Surrogate-model predictions

1. monoclinic hafnia, O-site vacancy paired with interstitial Ni (V_O–Niᵢ): ML-predicted HSE pair binding energy for V_O[2+] + Niᵢ[1+] → (V_O–Niᵢ)[3+] (positive means attraction) 0.02 eV
2. CuAu-I ordered InGaAs2 (P-4m2), As on Ga's site next to La on In's site, an ordered alloy: ML-HSE pair binding energy for As_Ga[2+] + La_In[0] → (As_Ga–La_In)[2+] (positive means attraction) 0.12 eV
3. wurtzite gallium(III) nitride, diffusion of Ga-site Ta via Ga vacancies, triply negative: ML-estimated r²SCAN migration barrier 2.53 eV
4. corundum aluminum oxide, Sb interstitial migration, triply positive: ML-predicted r²SCAN migration barrier 2.93 eV
5. 4H-silicon carbide (P6₃mc), Al incorporated on the Si sublattice paired with interstitial Mn (Al_Si–Mnᵢ): estimated HSE pair binding energy for Al_Si[1-] + Mnᵢ[2+] → (Al_Si–Mnᵢ)[1+] (positive means attraction) 1.45 eV
6. diamond cubic silicon (Fd3̄m), substitutional B impurity paired with interstitial vanadium: estimated HSE pair binding energy for B_Si[1-] + vanadiumᵢ[2+] → (B_Si–vanadiumᵢ)[1+] (positive means attraction) 0.96 eV
7. 2H-molybdenum disulphide, W incorporated on the Mo sublattice paired with interstitial Fe (W_Mo–Feᵢ): ML-predicted HSE pair binding energy for Fermi level in the middle of the gap (positive means attraction) -0.02 eV
8. bixbyite indium(III) oxide, diffusion of In-site Cd via In vacancies, net charge -4: ML-predicted r²SCAN migration barrier 2.05 eV